This document contains no calculations or measurements, only machine-learned estimates of what each named method would give. Some random noise has been added.

The ML-HSE06 result for the trap binding energy (last interstitial only, all species neutral, positive if trapped) of an extra Mn atom between lattice sites added to a monovacancy with two Zn substituted in its first shell in germanium is 2.2 eV.
Question: For one vanadium atom in an interstitial position placed at the Zr2Cu (relaxed from COD 1524981)-on-Si(001) interface (remark: an idealized interface), what is the segregation energy per dopant atom in ML-r2SCAN? Answer: about -1.7 eV.
At the ML-r2SCAN level, the work of separation (relaxed, with the impurity staying on whichever surface gives the lower energy) for Be(0001) in contact with Nb-ended aluminium diboride-type NbB2(0001) across an interface containing 12.0 Zr atoms per square nanometre (remark: not checked against measurements) is 3.00 J/m².
For the Mn interstitial at the interface between IrSi (MnP type) and Si(110) (remark: an idealized interface), we find the ML-r2SCAN interface segregation energy (referenced to the dopant inside the semiconductor, negative if the best interface site attracts it) to be about -2.2 eV.
If ML-HSE06 is used for a single As atom replacing Cd as a nearest neighbour of substitutional F on the Te site in CdTe (F-43m), the resulting pair binding strength (energy by which the neutral pair lies below its separate neutral constituents) is 0.9 eV.
[ML-HSE06] The pair binding energy for one Ta atom in an interstitial position immediately neighbouring a single S interstitial in SiGe, ordered as zinc blende (the real alloy is random) (remark: all defects neutral) is about 0.5 eV.
With the ML-HSE06 functional, the pair stabilization energy (energy saved by combining two neutral defects into a neutral complex) for an extra vanadium atom between lattice sites paired with one Cr atom in place of a host Si atom at nearest-neighbour distance in silicon works out to 2.9 eV.
Within the ML-HSE06 approximation, the binding energy (drop in energy from two distant neutral defects to one neutral pair) for a complex of Bi occupying one Ge site and an extra Co atom between lattice sites at nearest-neighbour separation in germanium takes the value 0.48 eV.
